Estimates for ideal, clean interfaces

Formula  Functional  Remark  Ideal work of separation [J m⁻²]
ZrGeO4(001) covered by SnSe(010) (Cmcm)  ML-estimated r²SCAN+rVV10  -  0.4
InTe(111) covered by VTc(111)  ML-estimated r²SCAN+rVV10  -  3.2
P63/mcm Zr5Al3C(10-11) on I41/amd Mo2N(101)  ML-estimated r²SCAN+rVV10  -  4.5
rhombohedral LaAlO3(10-11) covered by Rh(100)  ML-estimated r²SCAN+rVV10  this method failed a lab check: work of separation  1.1
Mg(0001) coating on CoSi2(110) (fluorite structure)  ML-estimated r²SCAN+rVV10  this method has passed no lab check, and failed one on pairs that react  2.2
XeF4(10-2) covered by Cu3TaTe4(110)  ML-estimated r²SCAN+rVV10  -  1.5
Pnma NiGe(001) on P4/mmm MnIr(112)  ML-estimated r²SCAN+rVV10  -  3.4
P63/mmc Sr(10-11) on P42/mnm CoGa3(111)  ML-estimated r²SCAN+rVV10  -  1.9
ZnTe(111)B covered by In(101)  ML-estimated r²SCAN+rVV10  this method failed a lab check: work of separation  0.7
AgAlS2(101) covered by Au(110)  ML-estimated r²SCAN+rVV10  this method failed a lab check: work of separation  1.2
HfTe3(001) covered by Be(10-11)  ML-estimated r²SCAN+rVV10  -  0.8
Ni3Se2(10-11) covered by Ti2GaN(10-11)  ML-estimated r²SCAN+rVV10  -  2
Tl(0001) on ZnF2(100) (rutile structure)  ML-estimated r²SCAN+rVV10  this method has passed no lab check, and failed one on pairs that react  0.4
MgTi2O5(110) covered by Ta2N(10-10)  ML-estimated r²SCAN+rVV10  this method failed a lab check: work of separation  2.4
monoclinic HfO2(10-1) covered by Ni3B(001)  ML-estimated r²SCAN+rVV10  this method failed a lab check: work of separation  2.1
KInTe2(110) covered by PbS(100)  ML-estimated r²SCAN+rVV10  -  0.4
PdCu3(100) covered by Hf5Te4(100)  ML-estimated r²SCAN+rVV10  -  1.7
Zr(10-10) covered by HfSiS(001)  ML-estimated r²SCAN+rVV10  -  2.3
Hf(0001) coating on SiC(110) (zinc blende structure)  ML-estimated r²SCAN+rVV10  this method failed its lab check  4.1
Pm-3m PrMg(100) on Pm-3m K3OI(100)  ML-estimated r²SCAN+rVV10  this method failed a lab check: work of separation  1.1
Tl(0001) covered by ScGe(010)  ML-estimated r²SCAN+rVV10  -  1.2
NaScO2(0001) covered by LaTaO4(100)  ML-estimated r²SCAN+rVV10  -  1.3
Cu2CdSnTe4(001) covered by Co2MnAl(100)  ML-estimated r²SCAN+rVV10  this method failed a lab check: work of separation  2
I-42d CuAlTe2(001) on Pm-3m BaSnO3(100)  ML-estimated r²SCAN+rVV10  -  0.6